ML-r2SCAN+rVV10 with HSE06 band edges gives an InSe(0001) (P63/mmc)/cubic PtP2(110) stack a valence offset (film less substrate) of -0.20 eV.